README: all listed values are machine-learned estimates of what the stated method would give and should not be cited as calculations or measurements. Some random noise has been added.

The pairwise binding energy that ML-estimated HSE06 assigns to the nearest-neighbour configuration of B on the Ge sublattice and C on the Si sublattice in SiGe (F-43m) (remark: all defects neutral) is -0.9 eV.
Checked the ML-estimated HSE06 pairing energy (isolated neutral defects minus neutral pair, positive if bound) for the Li_Cd substitutional defect immediately neighbouring substitutional S on the Te site in zinc-blende CdTe and got 0.59 eV.
This section concerns V(110) on paratellurite-type TeO2(101) with O at an areal density of 2.3 nm^-2 between them (remark: this method failed a lab check: a work of adhesion's change between two substrates), whose relaxed adhesion energy (work per area to split the interface, minimized over which surface keeps the impurity) in ML-estimated r2SCAN+rVV10 is 4.3 J/m².
Result for an interface holding 8.3e14 atoms/cm² of Cl between Bi(0001) and La2O3(0001) (A-type sesquioxide structure) (remark: this method failed a lab check: a work of adhesion's change between two substrates), ML-estimated r2SCAN+rVV10 level, relaxed work of separation: about 0.63 J/m2.
In ML-estimated HSE06, the total binding energy (energy released on assembling the neutral cluster from isolated neutral defects) associated with the AsMgV complex in germanium is 3.61 eV.
The value we adopt for the ML-estimated HSE06 binding energy (neutral pair relative to its separate neutral parts, positive if bound) of La on the Ge sublattice and substitutional P on neighbouring sites in germanium is 2.3 eV.
What does ML-estimated r2SCAN give for the best-site segregation energy of the Bi_Si substitutional defect at the Si(111) face beneath a layer of TiCr2 (remark: an idealized interface)? -1.1 eV.
Evaluating the binding energy (drop in energy from two distant neutral defects to one neutral pair) for the Mo_i defect in the first coordination shell of one Sb atom in place of a host O atom in HfSiO4 with ML-estimated HSE06 gives about 4.8 eV.
If you need the pairing energy (isolated neutral defects minus neutral pair, positive if bound) for the first-neighbour pair formed by Ba at a site normally held by Hf and one Br atom in place of a host O atom in monoclinic HfO2, ML-estimated HSE06 gives about 4.8 eV.
For reference, the ML-estimated r2SCAN+rVV10 relaxed interfacial work of separation for an overlayer of TiN(001) on HfO2(100) (polar orthorhombic hafnia structure) with 13.4 atoms/nm² of O at the buried interface (remark: this method failed a lab check: a work of adhesion's change between two substrates) is about 0.57 J/m².
We consider a defect pair in TiO2 (I41/amd) with As occupying one O site next to the As-on-Ti substitution, for which the ML-estimated HSE06 binding energy (energy released when two neutral defects form a neutral pair) is 2.8 eV.
For substitutional Sn at the interface that SiGe3(001) forms with amorphous SiO2 (remark: an idealized interface; a learned potential made the glass), ML-estimated r2SCAN gives the interfacial dopant segregation energy as -0.8 eV.
